formula & space group & case & method & remark & result \\
\hline
intermetallic Ti$_3$ZnAl$_2$ & Cmmm & - & ML-DFT (r2SCAN) & - & plasma frequency 3.72 eV \\
CuAu(101) coating on lanthanum scandate (010) & - & - & ML-r²SCAN+rVV10 with HSE06 band edges & - & φ$_{Bn}$ 3.55 eV \\
Sr$_2$Y$_2$AlBO$_8$ (110) surface & Pmn2$_1$ & - & ML-r²SCAN+rVV10 & - & surface energy 1.35 J m⁻² \\
glassy ZnO-B$_2$O$_3$-Ga$_2$O$_3$ (molar ratio 63:29.5:7.5) & - & - & ML-r²SCAN+rVV10 & a learned potential made the glass & mass density 4.06 g/cm^3 \\
intermetallic Ni$_2$PtSn$_4$ (0001) surface & R$\bar{3}$m & - & ML-r²SCAN+rVV10 & - & surface energy 1.21 J m⁻² \\
cubic copper(I) iodide (110) deposited on trigonal SrMg$_2$Sb$_2$(0001) & - & - & ML-r²SCAN+rVV10 & this method failed a lab check & interface separation energy 0.52 J m⁻² \\
La3CuZn & Cmcm & (100) surface & ML-DFT (r2SCAN) & - & work function 2.96 eV \\
copper(001) coating on polar orthorhombic hafnia-structured zirconia(110) & - & - & ML-r²SCAN+rVV10 with HSE06 band edges & - & φ$_{Bn}$ 2.14 eV \\
amorphous alumina/crystalline TaZrN$_2$ interface & - & - & ML-DFT (r2SCAN) & a learned potential made the glass; this method failed a lab check & effective metal work function 4.53 eV \\
Sc3Si5 on GaN(000-1) & - & - & ML-r²SCAN with HSE06 band edges & this method failed a lab check & φ$_{Bn}$ 0.08 eV \\
intermetallic ThAl$_3$ (221) surface & Pm$\bar{3}$m & - & ML-DFT (r2SCAN) & - & work function 3.60 eV \\
magnesium rhodium tin sulfide MgRhSnS$_4$ & Imma & - & ML-hybrid DFT (HSE06) & - & estimated band-gap energy 0.00 eV \\
cubic trinickel silicide (100)/tetragonal BaZrN$_2$(001) & - & - & ML-r²SCAN+rVV10 with HSE06 band edges & this method failed a lab check & φ$_{Bn}$ 0.52 eV \\
Ir & Fm$\bar{3}$m & dilute Cu dopant & ML-DFT (r2SCAN) & - & E$_{sol}$ relative to the pure solute element 0.48 eV \\
RhGa on InAlAs2(001) & - & - & ML-DFT (r2SCAN) & - & interface energy 0.91 J m⁻² \\
indium gallium molybdenum nitride In$_2$Ga$_4$Mo$_3$N$_{12}$ & P$\bar{1}$ & hydrogen interstitial & an ML model of the study of a defect (r²SCAN, against HSE06's band edges) & further charges may be stable & mid-gap defect formation energy in the most favourable chemical-potential limit 0.24 eV \\